Machine-learning estimates (not calculations).

- orthorhombic Ta4W3Ru in Pmmm, no. 47: ML-DFT-r2SCAN ratio of absorption cross-section to particle volume for a small sphere suspended in water at wavelengths of 400 to 700 nm 12 μm²/μm³
- rhombohedral Ba7Y7TaAl2 in R3m, no. 160: ML-DFT-r2SCAN ratio of absorption cross-section to particle volume for a small sphere suspended in water at wavelengths of 400 to 700 nm 25 μm²/μm³
- trigonal ScRu3Al2 in P-3m1, no. 164: ML-DFT-r2SCAN ratio of absorption cross-section to particle volume for a small sphere suspended in water at wavelengths of 400 to 700 nm 17 μm²/μm³
- Ca3Co2Zn4 in C2/m: ML-DFT-r2SCAN ratio of absorption cross-section to particle volume for a small sphere suspended in water at wavelengths of 400 to 700 nm 22 μm²/μm³